Estimated by a model fitted to DFT

4H-silicon carbide (#186), complex formed by a vanadium substitutional on Si and a Cu substitutional on Si; ML-predicted hybrid DFT (HSE06); binding energy (positive if they attract) (Cu_Si(-1) + vanadium_Si(0) → Cu_Si–vanadium_Si(-1)): 0.97 eV
o-hafnium dioxide (#29), Ni-F pair (Ni$_\text{i}$–F$_\text{O}$); ML-estimated hybrid DFT (HSE06); binding energy (positive if they attract) (F_O(+1) + Ni_i(-2) → F_O–Ni_i(-1)): 0.88 eV
cuprite (dicopper oxide), K-F pair (K$_\text{i}$–F$_\text{i}$); surrogate hybrid DFT (HSE06); binding energy (positive if they attract) (F_i(-1) + K_i(+1) → F_i–K_i(0)): 0.9 eV
alpha-aluminium oxide (#167), Cr-Mn pair (Cr$_\text{i}$–Mn$_\text{Al}$); estimated hybrid DFT (HSE06); binding energy (positive if they attract) (between neutral defects): 3.24 eV
carbon (#227), Ni-Na pair (Ni$_\text{i}$–Na$_\text{C}$); ML-predicted hybrid DFT (HSE06); binding energy (positive if they attract) (Fermi level at the conduction band's bottom): 1.69 eV
beta-Si3N4 (P63/m), As on Si's site next to interstitial C; ML-predicted hybrid DFT (HSE06); binding energy (positive if they attract) (As_Si(-1) + C_i(-2) → As_Si–C_i(-3)): 0.2 eV
hafnon (hafnium orthosilicate), Cu-Al pair (Cu$_\text{i}$–Al$_\text{Hf}$); ML-hybrid DFT (HSE06); binding energy (positive if they attract) (between neutral defects): 6.6 eV
gallium(III) phosphide, Zn-Zn pair (Zn$_\text{Ga}$–Zn$_\text{Ga}$); surrogate hybrid DFT (HSE06); binding energy (positive if they attract) (Zn_Ga(-1) + Zn_Ga(-1) + 2 h⁺ → Zn_Ga–Zn_Ga(0)): 0.04 eV
zinc-blende SiGe (F-43m), Ge on Si's site next to P on Si's site, an ordered alloy; estimated hybrid DFT (HSE06); binding energy (positive if they attract) (Fermi level at mid-gap): 0.01 eV
hexagonal boron nitride, Na-Na pair (Na$_\text{i}$–Na$_\text{B}$); estimated hybrid DFT (HSE06); binding energy (positive if they attract) (between neutral defects): 5.77 eV
cubic yttrium(III) oxide (#206), Sr-F pair (Sr$_\text{Y}$–F$_\text{O}$); surrogate hybrid DFT (HSE06); binding energy (positive if they attract) (between neutral defects): 5.1 eV
zinc(II) oxide, Ni-Si pair (Ni$_\text{i}$–Si$_\text{Zn}$); ML-estimated hybrid DFT (HSE06); binding energy (positive if they attract) (Si_Zn(+2) + Ni_i(+1) → Si_Zn–Ni_i(+3)): -1.2 eV